Estimated by a model fitted to DFT

formula  symmetry  case  functional  remark  result
c-indium oxide  -  lithium substituting for indium paired with a cobalt interstitial (Li_In–Co_i)  ML-predicted hybrid DFT (HSE06)  shallow levels aren't counted  (+/0) CTL below the CBM 0.87 eV
AlN (aluminum nitride)  -  silver substituting for aluminum paired with phosphorus substituting for nitrogen (Ag_Al–P_N)  ML-predicted hybrid DFT (HSE06)  shallow levels aren't counted  (-/2-) CTL below the CBM 2.74 eV
wurtzite ZnO  P63mc  N on O's site next to interstitial Cl  estimated hybrid DFT (HSE06)  shallow levels aren't counted  (4+/3+) CTL below the CBM 2.49 eV
corundum (alumina)  -  phosphorus substituting for aluminum paired with a cobalt interstitial (P_Al–Co_i)  surrogate hybrid DFT (HSE06)  shallow levels aren't counted  (3+/+) CTL below the CBM 4.15 eV
hexagonal boron nitride  -  iron substituting for boron paired with antimony substituting for boron (Fe_B–Sb_B)  ML-hybrid DFT (HSE06)  shallow levels aren't counted  (+/0) CTL below the CBM 2.46 eV
alpha-quartz germanium dioxide  P3121, No. 152  antimony substituting for germanium paired with zinc substituting for germanium (Sb_Ge–Zn_Ge)  ML-hybrid DFT (HSE06)  shallow levels aren't counted  (0/-) CTL below the CBM 3.61 eV
β-gallium oxide  -  phosphorus substituting for oxygen paired with a chromium interstitial (P_O–Cr_i)  ML-predicted hybrid DFT (HSE06)  shallow levels aren't counted  (7+/5+) CTL below the CBM 3.31 eV
hexagonal La2O3  P-3m1  Cl on O's site next to interstitial vanadium (V, which isn't a vacancy)  ML-hybrid DFT (HSE06)  shallow levels aren't counted  (5+/4+) CTL below the CBM 4.36 eV
zinc-blende GaSb  F-43m  B on Ga's site next to Cu on Ga's site  ML-predicted hybrid DFT (HSE06)  shallow levels aren't counted  (-/2-) CTL below the CBM 0.49 eV
ceria (CeO2)  Fm-3m  Zn on Ce's site next to a vacancy of O  ML-predicted hybrid DFT (HSE06)  shallow levels aren't counted  (-/2-) CTL below the CBM 0.33 eV
zircon (ZrSiO4)  -  nickel interstitial paired with a nickel interstitial (Ni_i–Ni_i)  estimated hybrid DFT (HSE06)  shallow levels aren't counted  (+/0) CTL below the CBM 2.82 eV
InP (indium phosphide)  -  molybdenum substituting for indium paired with sodium substituting for indium (Mo_In–Na_In)  ML-hybrid DFT (HSE06)  shallow levels aren't counted  (0/-) CTL below the CBM 0.33 eV
α-quartz silica  P3221, No. 154  lutetium substituting for silicon paired with a sodium interstitial (Lu_Si–Na_i)  surrogate hybrid DFT (HSE06)  shallow levels aren't counted  (0/2-) CTL below the CBM 0.39 eV
diamond cubic Si  Fd-3m  Ag on Si's site next to interstitial Be  surrogate hybrid DFT (HSE06)  shallow levels aren't counted  (+/0) CTL below the CBM 0.8 eV
o-hafnium oxide  Pca21, No. 29  iron substituting for hafnium paired with selenium substituting for oxygen (Fe_Hf–Se_O)  ML-predicted hybrid DFT (HSE06)  shallow levels aren't counted  (2-/4-) CTL below the CBM 0.07 eV
4H-silicon carbide  -  fluorine substituting for carbon paired with oxygen substituting for carbon (F_C–O_C)  estimated hybrid DFT (HSE06)  shallow levels aren't counted  (0/-) CTL below the CBM 0.27 eV
ordered Hf0.5Zr0.5O2  Pc, No. 7  gallium substituting for oxygen paired with antimony substituting for hafnium (Ga_O–Sb_Hf), compositionally ordered alloy  estimated hybrid DFT (HSE06)  shallow levels aren't counted  (3-/4-) CTL below the CBM 0.61 eV
zincblende Si0.5Ge0.5  -  strontium substituting for germanium paired with the silicon vacancy (Sr_Ge–V_Si), compositionally ordered alloy  estimated hybrid DFT (HSE06)  shallow levels aren't counted  (0/-) CTL below the CBM 0.57 eV
C (carbon)  Fd-3m, No. 227  substitutional oxygen paired with a vanadium interstitial  surrogate hybrid DFT (HSE06)  shallow levels aren't counted  (0/-) CTL below the CBM 1.44 eV
β-silicon nitride  -  zinc substituting for silicon paired with the silicon vacancy (Zn_Si–V_Si)  ML-predicted hybrid DFT (HSE06)  shallow levels aren't counted  (3-/4-) CTL below the CBM 3.21 eV
InGaZnO4 (IGZO)  P2/m, No. 10  silver substituting for indium paired with rhenium substituting for zinc (Ag_In–Re_Zn), compositionally ordered alloy  ML-hybrid DFT (HSE06)  shallow levels aren't counted  (2+/+) CTL below the CBM 1.58 eV
2H-molybdenum disulfide  P63/mmc, No. 194  sodium substituting for molybdenum paired with phosphorus substituting for sulfur (Na_Mo–P_S)  estimated hybrid DFT (HSE06)  shallow levels aren't counted  (-/2-) CTL below the CBM 0.82 eV
CdTe (cadmium telluride)  -  indium substituting for cadmium paired with rhenium substituting for cadmium (In_Cd–Re_Cd)  estimated hybrid DFT (HSE06)  shallow levels aren't counted  (2+/+) CTL below the CBM 0.54 eV
bixbyite yttrium oxide  -  phosphorus substituting for oxygen paired with a nickel interstitial (P_O–Ni_i)  estimated hybrid DFT (HSE06)  shallow levels aren't counted  (5+/4+) CTL below the CBM 4.13 eV